Throughout this document, values are a machine-learned model's estimates of what the named functional would produce, not calculations or measurements. Some random noise has been added.

According to ML-estimated r2SCAN, the segregation energy (energy change on moving the dopant from inside the semiconductor to its most stable interface site) for the Ru interstitial where Yb meets Si(111) (remark: an idealized interface) equals -2.86 eV.
We consider Sn(100) on B-ended aluminium diboride-type HfB2(0001) with 8.8 atoms/nm² of H trapped beneath the film (remark: this method has passed no lab check, and failed one on pairs that react), for which the ML-estimated r2SCAN+rVV10 relaxed work of adhesion is 0.6 J/m².
Next is the W(110)/B-ended CuAl2-type W2B(001) interface after the addition of F at an areal density of 6.5 nm^-2 (remark: not checked against measurements), where ML-estimated r2SCAN puts the work of separation (relaxed, with the impurity staying on whichever surface gives the lower energy) at about 0.7 J/m².
According to ML-estimated HSE06, the defect-defect binding energy for a pair of adjacent defects in fluorite CeO2 comprising Co at a site normally held by Ce and the Be-on-Ce substitution (remark: all defects neutral) equals about 0.2 eV.
As for the TaSi2/SiGe(110) interface with the Fe interstitial (remark: an idealized interface), the interfacial segregation energy (energy at the preferred interface site, taking the semiconductor interior as zero) with ML-estimated r2SCAN comes out at -3.1 eV.
Using ML-estimated r2SCAN, we find that the segregation energy per dopant atom for Zn on the Si sublattice in the interfacial region of amorphous Ga0.7La0.3O1.5/Si(001) (remark: an idealized interface; a learned potential made the glass) is about 0.2 eV.
At the ML-estimated HSE06 level, the interstitial binding energy (relative to the existing neutral cluster and a distant neutral interstitial, positive if bound) for Cl at an interstitial site trapped by the Al2V cluster in silicon is 4.05 eV.
The impurity-modified work of separation obtained with ML-estimated r2SCAN+rVV10 for Bi(0001) on Pd2Si(10-11) (Fe2P structure) with 7.0e14 atoms/cm² of Zr between them (remark: this method has passed no lab check, and failed one on pairs that react) is 2.2 J/m2.
We consider silicon containing interstitial H attached to a vacancy decorated with one B on adjacent substitutional sites (remark: all defects neutral), for which the ML-estimated HSE06 incremental interstitial binding energy is about 2.88 eV.
The value we adopt for the ML-estimated r2SCAN segregation energy (energy change on moving the dopant from inside the semiconductor to its most stable interface site) of In occupying one Si site at the interface of SiGe(110) with an overlayer of Sb (remark: an idealized interface) is about -1.1 eV.
For reference, the ML-estimated HSE06 pairing energy (isolated neutral defects minus neutral pair, positive if bound) for one Mg atom in place of a host Si atom as a nearest neighbour of P substituting for O in SiO2 (P3221) is 4.98 eV.
Within the ML-estimated HSE06 approximation, the incremental interstitial binding energy for the defect in silicon made by adding one Ru atom in an interstitial position to a vacant site bordered by four N in substitutional positions (remark: all defects neutral) takes the value -0.1 eV.
The relaxed separation energy per unit area for the Cu(001)-on-corundum-type Al2O3(0001) interface carrying Ti at a coverage of 0.40 ML (remark: not checked against measurements), according to ML-estimated r2SCAN, is about 2.58 J/m².
According to ML-estimated r2SCAN, the dopant segregation energy (positive if the dopant prefers the semiconductor interior to every interface site) for substitutional As on the Ge site at the buried interface of ZrC (rock salt)-covered Ge(110) (remark: an idealized interface) equals -1.4 eV.
The value we adopt for the ML-estimated HSE06 binding energy (cost of moving the two defects far apart, all species neutral) of the Li-on-Zn substitution next to the N_Se substitutional defect in ZnSe is 0.5 eV.
